Surrogate-model predictions (not simulated directly):

When an InP0.625As0.375/AlSb0.375As0.625 heterostructure, (001) orientation, at the in-plane lattice constant of InP is calculated with ML-HSE06+SOC (remark: this method failed a lab check), the conduction band lineup (AlAs0.625Sb0.375 measured from InAs0.375P0.625) is 0.7 eV.

When a GaAs/ZnS0.6875Se0.25Te0.0625 heterostructure, (001) orientation, at the in-plane lattice constant of InP is calculated with ML-HSE06+SOC (remark: this method failed a lab check), the conduction band lineup (ZnS0.6875Se0.25Te0.0625 measured from GaAs) is 0.4 eV.

When an In0.4375Al0.4375Ga0.125As/ZnTe heterostructure, (001) orientation, at the in-plane lattice constant of InP is calculated with ML-HSE06+SOC (remark: this method failed a lab check), the conduction band lineup (ZnTe measured from In0.4375Al0.4375Ga0.125As) is 1.0 eV.

When a Mg0.9375Zn0.0625S/ZnTe0.1875Se0.8125 heterostructure, (001) orientation, at the in-plane lattice constant of Ge is calculated with ML-HSE06+SOC (remark: this method failed a lab check), the conduction band lineup (ZnSe0.8125Te0.1875 measured from Zn0.0625Mg0.9375S) is -0.4 eV.

When In0.0625Ga0.9375As0.5625Sb0.4375/ZnTe on InP(001) is calculated with ML-HSE06+SOC (remark: this method failed a lab check), the conduction band lineup (ZnTe measured from In0.0625Ga0.9375As0.5625Sb0.4375) is 1.0 eV.

We ran ML-HSE06+SOC on a Cd0.25Mg0.75S0.9375Se0.0625/GaAs heterostructure, (110) orientation, at the in-plane lattice constant of Al0.5625Ga0.4375As (remark: this method failed a lab check) and found that its conduction band lineup (GaAs measured from Cd0.25Mg0.75S0.9375Se0.0625) is -0.2 eV.

When an In0.625Al0.25Ga0.125P/In0.4375Al0.5625As0.375P0.625 heterostructure, (110) orientation, at the in-plane lattice constant of GaAs is calculated with ML-HSE06+SOC (remark: this method failed a lab check), the conduction band lineup (In0.4375Al0.5625As0.375P0.625 measured from In0.625Al0.25Ga0.125P) is -0.1 eV.

We ran ML-HSE06+SOC on MgS0.75Te0.25/Al0.0625Ga0.9375As0.875P0.125 on GaAs(001) (remark: this method failed a lab check) and found that its conduction band lineup (Al0.0625Ga0.9375As0.875P0.125 measured from MgS0.75Te0.25) is -0.4 eV.